# Estimates from a network trained on simulations for real and hypothetical materials (not calculations)

ZrAuIn intermetallic (P-62c) / ML-DFT-r2SCAN / bulk resistivity at room temperature: 112 μΩ-cm
NiSr3Te2O9 (P63/mmc), Ni_Te–Te_Ni double antisite, charge: 0 / ML-r2SCAN+U / energy required to interchange two atoms on nearby lattice sites: 2.16 eV
Bi6OF11 (Cm) / ML-r2SCAN+U (remark: without LO-TO splitting) / highest optical phonon frequency at Γ: 474 cm-1
Ga(010) on Nb2O5(100) (B-type pentoxide structure) / ML-r2SCAN+rVV10 (remark: this method failed a lab check) / ideal work of separation: 0.80 J m⁻²
(103) Ca2AlSn2TePd5 surface (P4/mmm) / ML-DFT-r2SCAN / work function Φ: 3.96 eV
lanthanum orthotantalate (LaTaO4) (Cmc21), (010) surface plane / ML-DFT-r2SCAN / ionisation energy: 6.54 eV
MgPdPtAl intermetallic (Pmmm) / ML-DFT-r2SCAN / modulus of rigidity (G): 50 GPa
amorphous 42.5In2O3·24.2Ga2O3·21.7SnO2·11.7ZnO / ML-DFT-r2SCAN (remark: a learned potential made the glass) / εs: 14.7
TiN(001) on HfSiO4(101) (zircon structure) / ML-r2SCAN+rVV10 with HSE06 band edges / n-type barrier height: 2.81 eV
Ni2Pd3O8 (C2/m) / ML-r2SCAN+U and HSE06 / ε∞: 7.18
LiAgMgCd3Al2O8 (P1) / ML-DFT-r2SCAN / estimated band-gap energy: 1.05 eV
Ni2PIr4 (Pm-3m) / ML-DFT-r2SCAN / average linear thermal expansivity at room temperature: 8.5 10⁻⁶/K
orthorhombic Ca2Ga2O5(010) with a c-BN(110) overlayer / ML-r2SCAN+rVV10 with HSE06 band edges / VBO (BN − Ca2Ga2O5): 0.79 eV
AgNaSiF6 (P21212) / ML-DFT-r2SCAN / estimated band-gap energy: 3.63 eV
Ba4Ti3Mo3O14 (barium titanium molybdenum oxide) (Ama2) / ML-DFT-r2SCAN / estimated band-gap energy: 0.07 eV
cubic YB12(110) contact on trigonal CaO2H2(0001) / ML-r2SCAN+rVV10 with HSE06 band edges (remark: this method failed a lab check) / n-type barrier height: 2.19 eV